Estimates from a network trained on simulations for materials that may not exist.

[ML-r²SCAN] CuNb2NS2 (P3m1): elastic constant (C33) = 273 GPa
[ML-r²SCAN] Ba3Fe8Sn2Pd10Pt15 (I4/m): elastic constant (C33) = 216 GPa
[ML-r²SCAN] FeGa2SeTe3 (P1): elastic constant (C33) = 56 GPa
[ML-r²SCAN] Ti3YRh12 (P4/mmm): elastic constant (C33) = 334 GPa